# ML estimates for possibly hypothetical materials (not first-principles results)

* a-SiO₂/(Ge,Tl)Ox/a-HfO₂ (Ge:Tl = 75:25 in the interlayer): ML-DFT (r2SCAN) (remark: a learned potential made the glass; this method failed a lab check; the HfO2 is largely crystalline) threshold shift -0.508 V
* a-SiO₂/(Ce,W)Ox/a-HfO₂ (Ce:W = 75:25 in the interlayer): ML-DFT (r2SCAN) (remark: a learned potential made the glass; this method failed a lab check; the HfO2 is largely crystalline) threshold shift -0.487 V
* a-SiO₂/(Nd,Te)Ox/a-HfO₂ (Nd:Te = 50:50 in the interlayer): ML-DFT (r2SCAN) (remark: a learned potential made the glass; this method failed a lab check; the HfO2 is largely crystalline) threshold shift -0.574 V
* amorphous SiO2/HfO2 with an oxide layer of 50% Ce and 50% P: ML-DFT (r2SCAN) (remark: a learned potential made the glass; this method failed a lab check; the HfO2 is largely crystalline) threshold shift -0.584 V
* a-SiO₂/(Sc,Mo)Ox/a-HfO₂ (Sc:Mo = 75:25 in the interlayer): ML-DFT (r2SCAN) (remark: a learned potential made the glass; this method failed a lab check; the HfO2 is largely crystalline) threshold shift -0.146 V
* a-SiO₂/(Lu,Nd)Ox/a-HfO₂ (Lu:Nd = 75:25 in the interlayer): ML-DFT (r2SCAN) (remark: a learned potential made the glass; this method failed a lab check; the HfO2 is largely crystalline) threshold shift -0.326 V
* a-SiO₂/(Sm,Yb)Ox/a-HfO₂ (Sm:Yb = 75:25 in the interlayer): ML-DFT (r2SCAN) (remark: a learned potential made the glass; this method failed a lab check; the HfO2 is largely crystalline) threshold shift -0.443 V
* a-SiO₂/(Nb,Ta)Ox/a-HfO₂ (Nb:Ta = 50:50 in the interlayer): ML-DFT (r2SCAN) (remark: a learned potential made the glass; this method failed a lab check; the HfO2 is largely crystalline) threshold shift -0.224 V
* a-SiO₂/(Be,Sn)Ox/a-HfO₂ (Be:Sn = 50:50 in the interlayer): ML-DFT (r2SCAN) (remark: a learned potential made the glass; this method failed a lab check; the HfO2 is largely crystalline) threshold shift 0.024 V
* a-SiO₂/(Tb,Tl)Ox/a-HfO₂ (Tb:Tl = 50:50 in the interlayer): ML-DFT (r2SCAN) (remark: a learned potential made the glass; this method failed a lab check; the HfO2 is largely crystalline) threshold shift -0.804 V
* a-SiO₂/(B,Ta)Ox/a-HfO₂ (B:Ta = 75:25 in the interlayer): ML-DFT (r2SCAN) (remark: a learned potential made the glass; this method failed a lab check; the HfO2 is largely crystalline) threshold shift -0.218 V
* a-SiO₂/(Ag,V)Ox/a-HfO₂ (Ag:V = 50:50 in the interlayer): ML-DFT (r2SCAN) (remark: a learned potential made the glass; this method failed a lab check; the HfO2 is largely crystalline) threshold shift -0.616 V
* a-SiO₂/AlO_x/a-HfO₂ (10.9×10¹⁴ Al atoms/cm² in the interlayer): ML-DFT (r2SCAN) (remark: a learned potential made the glass; this method failed a lab check; the HfO2 is largely crystalline) threshold shift 0.200 V
* a-SiO₂/(Eu,Be)Ox/a-HfO₂ (Eu:Be = 75:25 in the interlayer): ML-DFT (r2SCAN) (remark: a learned potential made the glass; this method failed a lab check; the HfO2 is largely crystalline) threshold shift -0.345 V
* a-SiO₂/(Lu,Sc)Ox/a-HfO₂ (Lu:Sc = 75:25 in the interlayer): ML-DFT (r2SCAN) (remark: a learned potential made the glass; this method failed a lab check; the HfO2 is largely crystalline) threshold shift -0.216 V
* a-SiO₂/(In,Ti)Ox/a-HfO₂ (In:Ti = 50:50 in the interlayer): ML-DFT (r2SCAN) (remark: a learned potential made the glass; this method failed a lab check; the HfO2 is largely crystalline) threshold shift -0.092 V
* a-SiO₂/(Ba,Ga)Ox/a-HfO₂ (Ba:Ga = 75:25 in the interlayer): ML-DFT (r2SCAN) (remark: a learned potential made the glass; this method failed a lab check; the HfO2 is largely crystalline) threshold shift -1.064 V
* a-SiO₂/(Li,Ho)Ox/a-HfO₂ (Li:Ho = 50:50 in the interlayer): ML-DFT (r2SCAN) (remark: a learned potential made the glass; this method failed a lab check; the HfO2 is largely crystalline) threshold shift -0.658 V
* a-SiO₂/(Ge,Sm)Ox/a-HfO₂ (Ge:Sm = 50:50 in the interlayer): ML-DFT (r2SCAN) (remark: a learned potential made the glass; this method failed a lab check; the HfO2 is largely crystalline) threshold shift -0.263 V
* a-SiO₂/(Lu,Po)Ox/a-HfO₂ (Lu:Po = 50:50 in the interlayer): ML-DFT (r2SCAN) (remark: a learned potential made the glass; this method failed a lab check; the HfO2 is largely crystalline) threshold shift -0.696 V
* a-SiO₂/(Tb,Ti)Ox/a-HfO₂ (Tb:Ti = 75:25 in the interlayer): ML-DFT (r2SCAN) (remark: a learned potential made the glass; this method failed a lab check; the HfO2 is largely crystalline) threshold shift -0.299 V
* a-SiO₂/(Pm,Na)Ox/a-HfO₂ (Pm:Na = 75:25 in the interlayer): ML-DFT (r2SCAN) (remark: a learned potential made the glass; this method failed a lab check; the HfO2 is largely crystalline) threshold shift -0.908 V
* a-SiO₂/(Nb,Zr)Ox/a-HfO₂ (Nb:Zr = 75:25 in the interlayer): ML-DFT (r2SCAN) (remark: a learned potential made the glass; this method failed a lab check; the HfO2 is largely crystalline) threshold shift -0.163 V
* a-SiO₂/(Dy,Tl)Ox/a-HfO₂ (Dy:Tl = 50:50 in the interlayer): ML-DFT (r2SCAN) (remark: a learned potential made the glass; this method failed a lab check; the HfO2 is largely crystalline) threshold shift -0.795 V
* a-SiO₂/(La,Ti)Ox/a-HfO₂ (La:Ti = 75:25 in the interlayer): ML-DFT (r2SCAN) (remark: a learned potential made the glass; this method failed a lab check; the HfO2 is largely crystalline) threshold shift -0.496 V
* amorphous SiO2/HfO2 with an oxide layer of 75% Lu and 25% Tc: ML-DFT (r2SCAN) (remark: a learned potential made the glass; this method failed a lab check; the HfO2 is largely crystalline) threshold shift -0.218 V
* a-SiO₂/(Rb,Ti)Ox/a-HfO₂ (Rb:Ti = 50:50 in the interlayer): ML-DFT (r2SCAN) (remark: a learned potential made the glass; this method failed a lab check; the HfO2 is largely crystalline) threshold shift -1.126 V
* a-SiO₂/(Po,Eu)Ox/a-HfO₂ (Po:Eu = 75:25 in the interlayer): ML-DFT (r2SCAN) (remark: a learned potential made the glass; this method failed a lab check; the HfO2 is largely crystalline) threshold shift -0.819 V
* amorphous SiO2/HfO2 with an oxide layer of 50% Sr and 50% Th: ML-DFT (r2SCAN) (remark: a learned potential made the glass; this method failed a lab check; the HfO2 is largely crystalline) threshold shift -0.797 V
* amorphous SiO₂/HfO₂ with a dipole layer of V oxide: ML-DFT (r2SCAN) (remark: a learned potential made the glass; this method failed a lab check; the HfO2 is largely crystalline) threshold shift -0.233 V
* a-SiO₂/(Be,Th)Ox/a-HfO₂ (Be:Th = 50:50 in the interlayer): ML-DFT (r2SCAN) (remark: a learned potential made the glass; this method failed a lab check; the HfO2 is largely crystalline) threshold shift -0.206 V
* a-SiO₂/(Yb,Pb)Ox/a-HfO₂ (Yb:Pb = 75:25 in the interlayer): ML-DFT (r2SCAN) (remark: a learned potential made the glass; this method failed a lab check; the HfO2 is largely crystalline) threshold shift -0.446 V